Crystal & Space group & Method & Remark & Result \\
\hline
orthorhombic CuZn$_{5}$ & Cmmm & ML-r²SCAN & - & C11 137 GPa \\
GaAs$_{0.9375}$P$_{0.0625}$–GaP$_{0.75}$Sb$_{0.25}$ heterointerface grown on GaAs$_{0.9375}$P$_{0.0625}$(001) & - & ML-HSE06 with spin–orbit coupling & - & predicted band gap E$_{g}$ of the second layer 1.5 eV \\
orthorhombic SrCa$_{2}$Ir$_{2}$Cu & Cmcm & ML-r²SCAN & probably metallic, and in good metals electrons carry most of the heat & minimum lattice thermal conductivity 0.54 W/m-K \\
monoclinic Ni$_{8}$Ga$_{2}$As & C2/m & ML-r²SCAN & - & average speed of sound 2.8 km/s \\
C22H22N2O6 & C2 & ML-r2SCAN+rVV10 & - & hole effective mass along [001] 5 m0 \\
monoclinic Na$_{3}$YBi$_{2}$Se$_{6}$ & C2/m & ML-r2SCAN shifted to the HSE06 gap with spin–orbit coupling & - & optical birefringence at 589 nm 0.7 \\
monoclinic Lu$_{4}$Br$_{5}$Cl & C2/m & ML-r2SCAN+rVV10 & - & σ$_{abs}$/V for a small spherical nanoparticle in water at λ = 700–1350 nm 6.6 μm²/μm³ \\
orthorhombic Au$_{3}$Rh$_{4}$As$_{4}$ & Immm & ML-r²SCAN & - & C12 133 GPa \\
C2H8B2Cl6NaNO & Cmcm & ML-r2SCAN+rVV10 and r2SCAN & - & Frohlich coupling strength for holes 8 \\
hexagonal In$_{3}$Si$_{3}$Ge$_{2}$ & P6$_{3}$/m & ML-r²SCAN & - & reflectance at a wavelength of 633 nm 63 % \\
LiMn3Sn3Te4O4 & P-6m2 & ML-r²SCAN & - & net spin moment 0.00 μB/atom \\
tetragonal Ta$_{2}$Pt$_{4}$SnGe$_{3}$ & P$\bar{4}$m2 & ML-r²SCAN & - & interband ε$_{2}$ at 0.75 eV 27 \\
rhombohedral Hf$_{2}$ZrAs$_{6}$S$_{21}$ & R$\bar{3}$m & ML-r2SCAN and r2SCAN+rVV10 & - & maximum polar-mode LO frequency ω$_{LO}$ 447 1/cm \\
monoclinic La$_{3}$CuP & P2$_{1}$/m & ML-r2SCAN+rVV10 & - & Poisson's coefficient ν 0.32 \\
orthorhombic Rb$_{2}$MgP$_{2}$S$_{6}$ & Pnnm & ML-r2SCAN+rVV10 & - & cell volume per atom 26 Å^3/atom \\
Mg6Co2Hg & Immm & ML-r²SCAN & - & d ln M/d ln V 0.9 \\